# A fitted model's guesses (not simulated directly)

[ML-r2SCAN with hybrid band edges] a-Nb0.6Hf0.4O2.3/1L-WS2 (remark: a learned potential made the glass; this method failed a lab check): band offset CBM(Nb0.6Hf0.4O2.3) − CBM(WS2) = 0.4 eV
[ML-GGA-PBEsol] YRu2Ge2 (space group I4/mmm): predicted band gap = 0.0 eV
[ML-r²SCAN] Ca2Al2O5 (dicalcium aluminate) (space group Fmmm), temp. 300 K: isotopically pure κ_ph = 6 W m⁻¹ K⁻¹
[ML-r²SCAN] Nb3Ir/indium phosphide (001) contact: specific interfacial energy = 0.3 J m-2
[ML-r²SCAN] MgBeGe2C3 (space group P63/mmc), (0001) surface plane: surface energy = 1.4 J m-2
[ML-r2SCAN with HSE06 band edges] SrMg(CO3)2 (space group R-3c), vacant strontium site (Va(Sr)), under the most favorable growth conditions for the defect (remark: further charges may be stable): defect formation energy at mid-gap = -0.3 eV
[ML-r²SCAN] La3Zr2In3 (space group P63/mcm), (11-22) surface plane: work function Φ = 3.3 eV
[ML-r2SCAN+rVV10] TaCrIn5CuSe13 (space group P42/nnm): formation energy from the elements = -0.6 eV atom⁻¹
[ML-r²SCAN] GaMg8Cu4 (space group I4/mmm), (001) surface plane: surface energy = 0.9 J m-2
[ML-r2SCAN with hybrid band edges] a-B0.6Hf0.4O1.7/SiGe (remark: a learned potential made the glass; this method failed a lab check): band offset CBM(B0.6Hf0.4O1.7) − CBM(SiGe) = 2.7 eV
[ML-r²SCAN] SrPdAsO6 (space group P312): bulk modulus K = 114 GPa
[ML-r²SCAN] Li4YHf2N5 (space group Ibam): shear modulus G = 93 GPa